Estimated by a model fitted to DFT

surrogate HSE06 predicts that mobile interstitial Mo carrying total charge +2 in Ge (diamond-cubic) has a migration enthalpy of 1.14 eV.
ML-predicted HSE06 predicts that interstitially diffusing S in the -2 charge state in ZrO2 (tetragonal) has a long-range migration barrier of 1.18 eV.
ML-estimated r2SCAN predicts that Ru on the Si site paired with a Si vacancy in charge state -1 in SiC (3C) has an activation energy for migration of 3.75 eV.
ML-estimated r2SCAN predicts that W migration by the interstitial mechanism in GaAs [F-43m] (zinc-blende, charge +3) has a hopping barrier for long-range diffusion of 1.61 eV.
ML-predicted r2SCAN gives Cr substituting Ru and migrating via a Ru vacancy in Ru (hcp) a migration barrier of 2.14 eV.
ML-HSE06 gives S hopping via vacancies in CaF2 [Fm-3m] (fluorite-type, on F's site, paired with a vacancy of F, charge +2) a migration barrier of 1.78 eV.
estimated HSE06 gives the -4 state of Ba_Al + V_Al complex in θ-Al2O3 a migration enthalpy of 3.03 eV.
ML-estimated r2SCAN predicts that P_O–V_O pair carrying total charge +1 in HfO2 (polar orthorhombic) has a migration enthalpy of 1.68 eV.
ML-predicted r2SCAN gives Cr in interstitial configuration with charge +1 in Cu2O (cuprite) a hopping barrier for long-range diffusion of 0.34 eV.
estimated HSE06 predicts that Nb(i) with charge +3 in orthorhombic Si2N2O has a kinetic barrier to long-range diffusion of 1.17 eV.
ML-estimated HSE06 predicts that Cu in interstitial configuration [+2] in Y2O3 [Ia-3] (bixbyite) has a migration enthalpy of 0.92 eV.
surrogate r2SCAN predicts that migration of interstitial silicon in InGaZnO4 [P2/m] (ordered crystalline, charge 0) has a long-range migration barrier of 0.83 eV.
surrogate r2SCAN meta-GGA gives diffusion of interstitial vanadium in silicon nitride [#176] (β-phase, 1+ charge state) a migration barrier of 0.6 eV.
ML-r2SCAN predicts that P_int carrying total charge +1 in AlAs (zinc-blende) has a migration energy of 0.72 eV.
estimated r2SCAN predicts that Cu_i, q = +1 in WSe2 [P63/mmc] (bulk 2H) has a rate-limiting migration barrier of 0.66 eV.
estimated r2SCAN gives Co interstitial with charge +2 in bixbyite Sc2O3 a rate-limiting migration barrier of 1.47 eV.